Approximate values from a learned model for materials that may not exist.

## K7Mo3O13 (space group Cmc2_1, orthorhombic)
ML-r2SCAN results
effective mass of electrons: 28 m_e

## Ba0.5Ca0.5Zr0.75Ge0.25O3/CaSnO3 heterostructure on a (001) LaAl0.75Sc0.25O3 substrate
an ML model of a dielectric-dependent hybrid + SOC results
remark: this method failed a lab check
hole barrier from Ba0.5Ca0.5Zr0.75Ge0.25O3 into CaSnO3: 0.45 eV

## HgBaTe2 (space group R3m)
ML-r2SCAN+rVV10 results
average linear thermal expansivity at T = 300 K: 9.3 ppm/°C

## Ir4Si5 (001) deposited on La2O2Te (102)
ML-r2SCAN+rVV10 with HSE06 band edges results
remark: this method failed a lab check
n-type Schottky barrier height: 1.32 eV

## PuSi2C (space group R-3m)
ML-r2SCAN, quasi-harmonic to first order results
r2SCAN-calculated average linear thermal expansivity at T = 300 K: 7.4 ppm/°C

## Ba5La5Cd3Pb3 (space group Immm)
ML-r2SCAN results
bulk modulus K: 27.9 GPa

## C2N2 (space group Pa-3, cubic), vacant nitrogen site
ML-DD-RSH-CAM results
remark: further charges may be stable
transition level ε(0/-) measured from the VBM: 6.00 eV

## AuGa on GaAs(001)
ML-r2SCAN results
interface energy: 0.77 J/m2